Machine-learning estimates, not calculations

Crystal  Space group  Case  Theory  Migration barrier [eV]
TiSi2  Fddd  C migration by the vacancy mechanism, C54, on Ti's site, paired with a vacancy of Ti  surrogate r²SCAN  3.04
wurtzite BeO  -  diffusion of interstitial Lu, q=+1  estimated r²SCAN  1.23
CaF2  Fm-3m  Cl migration by the vacancy mechanism, fluorite-type, on F's site, paired with a vacancy of F, charge -1  surrogate r²SCAN  2.64
orthorhombic YF$_{3}$  -  diffusion of interstitial Ga, q=-1  ML-HSE06  0.6
4H-SiC  -  diffusion of the $\mathrm{Cd_{C}}$-$\mathrm{V_{C}}$ complex, q=0  ML-predicted HSE06  5.24
cuprite Cu$_{2}$O  -  diffusion of interstitial Sn, q=+4  surrogate HSE06  1.07
SnO  P4/nmm  Mg migration by the interstitial mechanism, tetragonal, charge +2  ML-estimated r²SCAN  0.69
rutile SnO$_{2}$  -  diffusion of interstitial Hf, q=+3  estimated HSE06  1.47
bixbyite Y$_{2}$O$_{3}$  -  diffusion of interstitial Cu, q=+2  ML-estimated r²SCAN  0.87
rutile GeO$_{2}$  -  diffusion of interstitial Be, q=+2  ML-r²SCAN  0.71
bcc W  -  diffusion of the $\mathrm{P_{W}}$-$\mathrm{V_{W}}$ complex  estimated r²SCAN  1.93
zinc-blende InP  -  diffusion of interstitial Zr, q=+2  ML-predicted r²SCAN  1.5